Learned estimates of DFT results for known or invented materials (not first-principles results).

Calculations on Co2NiPt3 (Cmmm) with ML-r2SCAN yield a lightness (L*) of 84.8.

With ML-r2SCAN, we obtain for SnPd₉Mg₂ (No. 107) a lightness (L*) of 82.8.

Calculations on Fe₈TaTi₇ (No. 221) with ML-r2SCAN yield a lightness (L*) of 81.0.

With ML-r2SCAN, we obtain for Y2CoNiAl4 (Amm2) a lightness (L*) of 77.2.

With ML-r2SCAN, we obtain for Ga₂Pd₈Ge (No. 71) a lightness (L*) of 81.3.

Calculations on W₂VGe (No. 131) with ML-r2SCAN yield a lightness (L*) of 80.9.

With ML-r2SCAN, we obtain for La3Pb (Pm-3m) a lightness (L*) of 82.2.

Calculations on InNiGa₃ (No. 65) with ML-r2SCAN yield a lightness (L*) of 86.6.

Calculations on SnIrRhSc (No. 119) with ML-r2SCAN yield a lightness (L*) of 75.4.

Calculations on Ag₄Ir₅Ta (No. 123) with ML-r2SCAN yield a lightness (L*) of 82.1.

Calculations on Mg₃SbAsS (No. 187) with ML-r2SCAN yield a lightness (L*) of 67.4.

With ML-r2SCAN, we obtain for Zn₂CaAs₄ (No. 65) a lightness (L*) of 70.6.